These calculated values have been blurred a little, so none is exact

Ba on Hf's site next to Ti on Hf's site in monoclinic HfO2 [P21/c] was studied in approximate HSE06, where its E$_{bind}$ for Fermi energy at the conduction band edge (positive if bound) equals -0.69 eV. A F–Hf defect pair (F$_\text{O}$–Hf$_\text{Al}$) in α-aluminum oxide [R$\bar{3}$c, rhombohedral] was studied in approximate HSE06, where its E$_{bind}$ for F$_\text{O}^{+1}$ + Hf$_\text{Al}^{0}$ -> (F$_\text{O}$–Hf$_\text{Al}$)$^{+1}$ (positive if bound) equals 0.55 eV.